{"formula": "TaO2(100)/YCuO2(10-10) contact", "xc": "ML-r²SCAN+rVV10 with HSE06 band edges", "remark": "this method failed a lab check", "n-SBH [eV]": 1.54}
{"formula": "Mo(110)/GdScO3(001) contact", "xc": "ML-r²SCAN+rVV10 with HSE06 band edges", "remark": "this method failed a lab check; 4f levels left out", "n-SBH [eV]": 2.36}
{"formula": "Pd2Si(0001)/SrCuAs(10-12) contact", "xc": "ML-r²SCAN+rVV10 with HSE06 band edges", "remark": "this method failed a lab check", "n-SBH [eV]": 0.58}
{"formula": "Pnma Ir2Si(100) on P63mc AlN(10-10)", "xc": "ML-r²SCAN+rVV10 with HSE06 band edges", "remark": "this method failed a lab check", "n-SBH [eV]": 3.20}
{"formula": "Al(100)/ScBO3(10-11) contact", "xc": "ML-r²SCAN+rVV10 with HSE06 band edges", "remark": "this method failed a lab check", "n-SBH [eV]": 1.62}
{"formula": "Sc5Si3(0001)/Ga2AsP(100) [zincblende (110)] contact", "xc": "ML-r²SCAN+rVV10 with HSE06 band edges", "remark": "this method failed a lab check", "n-SBH [eV]": 1.01}
{"formula": "Nb2B3(010)/PbClF(001) contact", "xc": "ML-r²SCAN+rVV10 with HSE06 band edges", "remark": "this method failed a lab check", "n-SBH [eV]": 0.73}
{"formula": "Cu(111)/BiOF(001) contact", "xc": "ML-r²SCAN+rVV10 with HSE06 band edges", "remark": "this method failed a lab check", "n-SBH [eV]": 0.81}
{"formula": "Ta(110)/Ge3N4(10-10) contact", "xc": "ML-r²SCAN+rVV10 with HSE06 band edges", "remark": "this method failed a lab check", "n-SBH [eV]": 1.14}
{"formula": "Ti(10-10)/Cu2ZnGeSe4(001) contact", "xc": "ML-r²SCAN+rVV10 with HSE06 band edges", "remark": "this method failed a lab check", "n-SBH [eV]": 0.41}
{"formula": "LaPd3(110)/Cu2HgSiTe4(001) contact, fit 2", "xc": "ML-r²SCAN+rVV10 with HSE06 band edges", "remark": "this method failed a lab check", "n-SBH [eV]": 0.34}
{"formula": "Mg(10-10)/KLaTe2(0001) contact", "xc": "ML-r²SCAN+rVV10 with HSE06 band edges", "remark": "this method failed a lab check", "n-SBH [eV]": 1.49}
{"formula": "Mo(111)/FeS2(100) contact", "xc": "ML-r²SCAN+rVV10 with HSE06 band edges", "remark": "this method failed a lab check", "n-SBH [eV]": 0.42}
{"formula": "Nb(110)/La4Ti3O12(01-12) contact", "xc": "ML-r²SCAN+rVV10 with HSE06 band edges", "remark": "this method failed a lab check", "n-SBH [eV]": 0.68}
{"formula": "Ta(110)/hexagonal MoTe2(0001) contact", "xc": "ML-r²SCAN+rVV10 with HSE06 band edges", "remark": "this method failed a lab check", "n-SBH [eV]": 0.44}
{"formula": "Fm-3m Pd(111) on P-3m1 TiS2(0001)", "xc": "ML-r²SCAN+rVV10 with HSE06 band edges", "remark": "this method failed a lab check", "n-SBH [eV]": 0.27}
{"formula": "Fm-3m ThN(100) on Fm-3m SrF2(111)", "xc": "ML-r²SCAN+rVV10 with HSE06 band edges", "remark": "this method failed a lab check", "n-SBH [eV]": 1.15}
{"formula": "Pnma IrGe(001) on Pnma La2TiO5(010), fit 2", "xc": "ML-r²SCAN+rVV10 with HSE06 band edges", "remark": "this method failed a lab check", "n-SBH [eV]": 1.56}
{"formula": "P-6m2 MoP(10-10) on P21/c Sr2B2O5(001)", "xc": "ML-r²SCAN+rVV10 with HSE06 band edges", "remark": "this method failed a lab check", "n-SBH [eV]": 2.59}
{"formula": "PrCd(110)/AgScSe2(10-12) contact", "xc": "ML-r²SCAN+rVV10 with HSE06 band edges", "remark": "this method failed a lab check; 4f levels left out", "n-SBH [eV]": 0.25}
{"formula": "TiN(100)/SrBi2Ta2O9(100) contact", "xc": "ML-r²SCAN+rVV10 with HSE06 band edges", "remark": "this method failed a lab check", "n-SBH [eV]": 0.65}
{"formula": "Ta(110)/InP(100) contact, fit 2", "xc": "ML-r²SCAN+rVV10 with HSE06 band edges", "remark": "this method failed a lab check", "n-SBH [eV]": 0.55}
{"formula": "Co2FeAl(110)/CaSnF6(01-12) contact", "xc": "ML-r²SCAN+rVV10 with HSE06 band edges", "remark": "this method failed a lab check", "n-SBH [eV]": 1.29}
{"formula": "P4/nmm ZrSiSe(001) on F-43m AlAs(100)", "xc": "ML-r²SCAN+rVV10 with HSE06 band edges", "remark": "this method failed a lab check", "n-SBH [eV]": 1.59}